Surrogate-model predictions

{"compound": "P6/mmm ThNi2(10-10) on P63/mmc Mo2GaC(0001)", "method": "estimated r²SCAN+rVV10", "interface separation energy [J/m²]": 4.4}
{"compound": "Nb3Ge(111) [Pm-3n]/Zr2N2S(0001) [P63/mmc] junction", "method": "estimated r²SCAN+rVV10", "remark": "this method failed a lab check: work of separation", "interface separation energy [J/m²]": 2.7}
{"compound": "I4/mcm V5Si3(101) on P6/mmm ThIr5(0001)", "method": "estimated r²SCAN+rVV10", "interface separation energy [J/m²]": 6}
{"compound": "Fm-3m Pb(111) on Fm-3m ScS(100)", "method": "estimated r²SCAN+rVV10", "interface separation energy [J/m²]": 0.7}
{"compound": "Ni(110) [Fm-3m]/C(100) [Fd-3m] junction", "method": "estimated r²SCAN+rVV10", "remark": "this method failed a lab check: work of separation", "interface separation energy [J/m²]": 4.2}
{"compound": "I4/mcm Ta2Ni(110) on P4/mmm Ca3BN3(110)", "method": "estimated r²SCAN+rVV10", "remark": "this method failed a lab check: work of separation", "interface separation energy [J/m²]": 3.2}
{"compound": "CoSi2(110) [Fm-3m]/Co(0001) [P63/mmc] junction", "method": "estimated r²SCAN+rVV10", "interface separation energy [J/m²]": 4.4}
{"compound": "Rh2P(110) [Fm-3m]/MnF2(110) [P42/mnm] junction", "method": "estimated r²SCAN+rVV10", "remark": "this method failed a lab check: work of separation", "interface separation energy [J/m²]": 0.6}
{"compound": "I-42m Zr3GeO8(103) on P-31m CaSb2O6(11-20)", "method": "estimated r²SCAN+rVV10", "interface separation energy [J/m²]": 2.2}
{"compound": "BiF3(101) [Pnma]/InSe(0001) [R3m] junction", "method": "estimated r²SCAN+rVV10", "interface separation energy [J/m²]": 0.3}
{"compound": "YSi2(11-20) [P6/mmm]/MoO3(100) [Pnma] junction", "method": "estimated r²SCAN+rVV10", "remark": "this method failed a lab check: work of separation", "interface separation energy [J/m²]": 2.4}
{"compound": "HfGeTe4(010) [Cmc21]/Si3Ge(112) [P-4m2] [diamond structure (110)] junction", "method": "estimated r²SCAN+rVV10", "interface separation energy [J/m²]": 0.8}